Estimated by a model fitted to DFT

* 4H-SiC in P63mc, Co on Si's site next to P on C's site: ML-HSE06 binding energy of the complex for neutral defects (energy cost of separating the pair) 2.95 eV
* monoclinic hafnium oxide in No. 14, Sc_Hf-Si_Hf associate: estimated HSE06 binding energy of the complex for Sc_Hf⁻ + Si_Hf²⁻ ⇌ (Sc_Hf-Si_Hf)³⁻ (energy cost of separating the pair) -0.19 eV
* α-Al2O3 in R-3c, Nb on Al's site next to Sc on Al's site: surrogate HSE06 binding energy of the complex for Nb_Al²⁻ + Sc_Al⁻ ⇌ (Nb_Al-Sc_Al)³⁻ (energy cost of separating the pair) 0.89 eV